Read every value below as a machine-learned estimate of what the stated method would give, not as a calculation or measurement. Some random noise has been added.

Going by ML-HSE06, the interstitial detachment energy (cost of moving the added interstitial far from the cluster, all species neutral) for interstitial Nb bound to a cluster of three N substituted next to a vacancy in silicon should be 1.6 eV.
We report the ML-HSE06 binding energy for the nearest-neighbour configuration of Sc at a site normally held by Si and the C interstitial in Si (remark: all defects neutral) as 2.26 eV.
At the ML-HSE06 level, the complex binding energy (sum of the two neutral formation energies minus that of the neutral pair) for the first-neighbour pair formed by substitutional Sr on the Ge site and substitutional Pt on the Ge site in SiGe (F-43m) is 1.2 eV.
Within ML-HSE06, the interstitial detachment energy (cost of moving the added interstitial far from the cluster, all species neutral) for an interstitial Zn atom held at a complex of one vacancy and two Ge on adjoining lattice sites in silicon comes to 5.1 eV.
For the N_i defect in the first coordination shell of the Sn_Ge substitutional defect in germanium, the pair stabilization energy (energy saved by combining two neutral defects into a neutral complex) expected from ML-HSE06 is 0.4 eV.
Checked the ML-HSE06 neutral-pair binding energy (positive when the pair is more stable than its separate neutral parts) for substitutional Ni on the Si site as a nearest neighbour of Zn occupying one Si site in SiGe, ordered as zinc blende (the real alloy is random) and got 0.59 eV.
For SiGe (F-43m) containing a single Na interstitial and C on the Ge sublattice as nearest neighbours, ML-HSE06 gives the complex binding energy (sum of the two neutral formation energies minus that of the neutral pair) as about 0.2 eV.
The value we adopt for the ML-HSE06 neutral-state binding energy of the S_Ge substitutional defect next to Sr at a site normally held by Si in SiGe, ordered as zinc blende (the real alloy is random) is about 3.2 eV.
